formula & symmetry & case & method & remark & result \\
\hline
NaSbO$_3$/BaGe$_{0.75}$Sn$_{0.25}$O$_3$ heterostructure on LaGaO$_3$(001) & - & - & an ML model of a dielectric-dependent hybrid + SOC & this method failed a lab check & VBM of NaSbO$_3$ relative to BaSn$_{0.25}$Ge$_{0.75}$O$_3$ -0.97 eV \\
amorphous (GeO$_2$)$_{0.734}$(Ta$_2$O$_5$)$_{0.266}$ & - & - & ML-r2SCAN with HSE06's shift & a learned potential made the glass; this method failed a lab check & estimated Tauc band gap 5.01 eV \\
AgSb on amorphous SiO2 & - & - & ML-r²SCAN & a learned potential made the glass & unrelaxed W$_{sep}$ 0.04 J m⁻² \\
H impurity in Ta at T = 550 K & - & - & ML-r²SCAN & - & ΔG$_{seg}$ (bulk → GB) -0.62 eV \\
CuRhGa2 & Fm-3m & (110) surface & ML-r²SCAN & - & surface energy 0.96 J m⁻² \\
RaSi3P14 & P21/m & (20-1) surface & ML-r²SCAN & - & surface energy 0.49 J m⁻² \\
Ra$_3$Ca$_3$ZnSnO$_9$ & R$\bar{3}$ & migration of the zinc vacancy, ion charge: 2, path: the easiest & ML-HSE06 on a learned potential's paths & - & E$_m$ 2.18 eV \\
LiVH4P4O14 & P-1 & (010) surface, from the bulk band edges & ML-HSE & - & ionization potential 7.71 eV \\
ScPt5Si2 & I4/mmm & (116) surface & ML-r²SCAN & - & work function φ 4.86 eV \\
ZnTiO$_3$(10$\bar{1}$4) [R$\bar{3}$] grown on CsF(110) [Fm$\bar{3}$m] & - & - & ML-r2SCAN+rVV10 with HSE06 band edges & - & VBM of ZnTiO$_3$ relative to CsF 0.38 eV \\
Cr$_6$NiIr$_5$ & Immm & - & ML-r²SCAN & - & bulk modulus B$_0$ 216 GPa \\
Pb$_2$CdTeO$_6$ & C2/c & - & ML-r2SCAN+rVV10 & - & estimated energy band gap 2.63 eV \\
Tm3Ga4N & R-3m & - & ML-r²SCAN & - & elastic shear modulus 61 GPa \\
Nb4Cr9Si14Ni9 & C2/m & - & ML-r2SCAN, quasi-harmonic to first order & - & α$_V$/3 at room temperature (r2SCAN) 9.2 ×10⁻⁶ K⁻¹ \\
RuB2 on AlGaN2(000-1) & - & - & ML-r2SCAN with HSE06 band edges & this method failed a lab check & n-type SBH 1.23 eV \\
CsTlP$_2$S$_6$ & Imm2 & thallium vacancy (VTl) & ML-HSE & further charges may be stable & acceptor ionization energy (0/-) 0.58 eV \\
La$_3$PbCo & Pm$\bar{3}$m & (110) slab & ML-r²SCAN & - & work function φ 2.46 eV \\
amorphous (SnO$_2$)$_{0.714}$(Al$_2$O$_3$)$_{0.081}$(ZnO)$_{0.108}$(WO$_3$)$_{0.097}$ & - & - & ML-r2SCAN+rVV10 & a learned potential made the glass & modulus of elasticity in tension 122 GPa \\
MgS$_{0.25}$Se$_{0.625}$Te$_{0.125}$/In$_{0.75}$Al$_{0.25}$As$_{0.625}$P$_{0.375}$ heterostructure on InAs$_{0.6875}$P$_{0.3125}$(001) & - & - & ML-HSE06 + SOC & this method failed a lab check & VBM of MgS$_{0.25}$Se$_{0.625}$Te$_{0.125}$ relative to In$_{0.75}$Al$_{0.25}$As$_{0.625}$P$_{0.375}$ -1.19 eV \\
ZnSF & I4/mcm & - & ML-HSE & - & estimated energy band gap 2.72 eV \\
Ra$_2$ScTaO$_6$ & Fm$\bar{3}$m & - & ML-r²SCAN & - & average lattice thermal conductivity κ$_L$ at room temperature without isotope scattering (Boltzmann transport equation, r2SCAN) 7.2 W m-1 K-1 \\
K$_2$SrBe$_2$F$_8$ & R$\bar{3}$m & temperature: 300 & ML-r²SCAN & - & average lattice thermal conductivity κ$_L$ at room temperature without isotope scattering (Boltzmann transport equation, r2SCAN) 1.20 W m-1 K-1 \\
Al(100) [Fm$\bar{3}$m]/ScAuSn(100) [F$\bar{4}$3m] & - & - & ML-r2SCAN+rVV10 & this method failed a lab check & ideal work of separation 1.90 J m⁻² \\
amorphous (SiO$_2$)$_{0.747}$(B$_2$O$_3$)$_{0.149}$(ZrO$_2$)$_{0.103}$ & - & - & ML-r²SCAN & a learned potential made the glass & static k value 4.39 \\